Q: What does ML-r²SCAN+rVV10 give for scandium monosulfide (100) on top of CuMnAs(100)?
A: The Φ(ScS) − Φ(CuMnAs) is -1.61 eV.

Task: estimate the ML-r²SCAN+rVV10 result for hafnium(101̄0) on top of ruthenium(101̄1).
Answer: Φ(Hf) − Φ(Ru) -1.05 eV

Task: estimate the ML-r²SCAN+rVV10 result for P42/mnm RuO2(110) on P6/mmm HfB2(10-11).
Answer: Φ(RuO₂) − Φ(HfB₂) 1.13 eV

Task: estimate the ML-r²SCAN+rVV10 result for Pd₇Se₄(110) on top of lutetium(0001).
Answer: Φ(Pd₇Se₄) − Φ(Lu) 1.45 eV

Task: estimate the ML-r²SCAN+rVV10 result for dihafnium silicide (211) on top of gold(111).
Answer: Φ(Hf₂Si) − Φ(Au) -1.04 eV

Task: estimate the ML-r²SCAN+rVV10 result for Pm-3m LaMg(100) on Pnnm PtGe2(110).
Answer: Φ(LaMg) − Φ(PtGe₂) -2.05 eV

Task: estimate the ML-r²SCAN+rVV10 result for I4/mmm WSi2(001) on P4/nmm ZrS(001).
Answer: Φ(WSi₂) − Φ(ZrS) 1.30 eV

Q: What does ML-r²SCAN+rVV10 give for Pm-3m LaPd3(110) on Im-3m W(110)?
A: The Φ(LaPd₃) − Φ(W) is -0.78 eV.

Task: estimate the ML-r²SCAN+rVV10 result for triiron aluminide (111) on top of tantalum phosphide (101).
Answer: Φ(Fe₃Al) − Φ(TaP) -0.97 eV

Q: What does ML-r²SCAN+rVV10 give for silver(111) on top of pentatitanium trisilicide (101̄0), coincidence cell 4?
A: The Φ(Ag) − Φ(Ti₅Si₃) is 0.74 eV.

Q: What does ML-r²SCAN+rVV10 give for hexagonal lanthanum(0001) on top of dinickel germanide (001)?
A: The Φ(La) − Φ(Ni₂Ge) is -1.37 eV.

Task: estimate the ML-r²SCAN+rVV10 result for P21/c MoO2(010) on Pm-3m VRh3(110), fit 3.
Answer: Φ(MoO₂) − Φ(VRh₃) 1.95 eV

Q: What does ML-r²SCAN+rVV10 give for Ti₅Al₂C₃(0001) on top of tungsten disilicide (001)?
A: The Φ(Ti₅Al₂C₃) − Φ(WSi₂) is 0.19 eV.

Task: estimate the ML-r²SCAN+rVV10 result for palladium diarsenide (100) on top of Pt₃Si(111̄).
Answer: Φ(PdAs₂) − Φ(Pt₃Si) -0.33 eV

Task: estimate the ML-r²SCAN+rVV10 result for titanium digermanide (111) on top of trititanium aluminide (0001).
Answer: Φ(TiGe₂) − Φ(Ti₃Al) 0.11 eV

Task: estimate the ML-r²SCAN+rVV10 result for P63/mmc Sm(0001) on Im-3m Ta(100).
Answer: Φ(Sm) − Φ(Ta) -0.61 eV